However they are worded, all statements below give machine-learned estimates of the named method's results, not calculations or measurements. Some random noise has been added.

Using ML-estimated r²SCAN, we find that the film-substrate work of separation (including relaxation, with the impurity remaining on the surface where it is more stable) for Ni (111)/Y2O3 (110) with 1.4e15 S atoms per square centimetre between film and substrate (remark: not checked against measurements) is 0.5 J m-2.
For one Te atom in place of a host Si atom at the boundary between SiGe (110) and a film of Hf2Au (relaxed from COD 1510176) (remark: an idealized interface), we find the ML-estimated r²SCAN interfacial segregation energy (energy at the preferred interface site, taking the semiconductor interior as zero) to be -2.8 eV.
For a system consisting of the Pt_i–Cl_O complex in red copper oxide (Pn-3m, No. 224), the ML-estimated HSE binding energy Eb (energy released on pairing) for neutral pair from neutral constituents is 1.4 eV.
In the ML-estimated r²SCAN+rVV10 description of Ni2B (112) covered first with B impurities at 3.5e14 cm⁻² and then with NiAl (110) (remark: this method has passed no lab check, and failed one on pairs that react), the work of separation (relaxed, with the impurity staying on whichever surface gives the lower energy) is 3.48 J m-2.
System: the Pt3Sn (111)/TiC (001) interface after the addition of an amount of S equivalent to 3/4 ML (remark: not checked against measurements); functional: ML-estimated r²SCAN; interfacial work of separation (both surfaces relaxed, impurity retained by the one that binds it more strongly): about 0.2 J m-2.
Method: ML-estimated HSE; property: pair binding energy (neutral pair from neutral constituents, positive = bound); structure: the complex formed by Hf-site Ba and the Fe interstitial in monoclinic hafnia; value: about 5.4 eV.
Within the ML-estimated r²SCAN+rVV10 approximation, the interfacial work of separation for Mo (110) bonded to tetragonal zirconia-type HfO2 (101) with Zr impurities at 1.2e15 cm⁻² in between (remark: this method failed a lab check: a work of adhesion's change between two substrates) takes the value 2.47 J m-2.
The entry for the sodium-niobium pair (Na<sub>i</sub>–Nb<sub>i</sub>) in Ge records the ML-estimated HSE pair binding energy (energy cost of separating the pair) for neutral defects as about 1.20 eV.
